Co₂VO₆As (space group P1̄) by ML-r²SCAN → electron Frohlich coupling 5.0
Al₂CuAgS₄ (space group I4̄) by ML-r²SCAN → electron Frohlich coupling 0.42